| compound | space group | method | remark | result |
|---|---|---|---|---|
| BeAl2O4(100) [Pnma] grown on PbS(111) [Fm-3m] | - | ML-r2SCAN+rVV10 with HSE06 band edges | - | valence-band offset (BeAl2O4 minus PbS) -3.0 eV |
| Cd impurity in Rh at T = 400 K | - | ML-DFT (r2SCAN) | - | grain boundary segregation free energy -0.6 eV |
| MgZr2O5 | C2/c | ML-r2SCAN+U | - | rigidity modulus 77 GPa |
| film of GdB2 on diamond(001) | - | ML-r2SCAN with HSE06 band edges | this method failed a lab check; 4f levels left out | Ec − EF at the interface 4.2 eV |
| amorphous Ge0.54Ta0.42Al0.04O1.818N0.248 | - | ML-hybrid DFT (HSE06) | a learned potential made the glass | predicted gap with tail states 4.0 eV |
| In0.5Al0.5As0.9375Sb0.0625/In0.3125Al0.6875As0.5Sb0.5 interface, coherently strained to (001)-oriented InP | - | ML-HSE06 + SOC | this method failed a lab check | valence-band offset (In0.5Al0.5As0.9375Sb0.0625 minus In0.3125Al0.6875As0.5Sb0.5) -0.4 eV |
| LiVMoO6 | Cm | ML-r2SCAN+U | - | electron effective mass 6 mₑ |
| Eu3TaO6 | R-3 | ML-r2SCAN+rVV10 | - | rigidity modulus 47 GPa |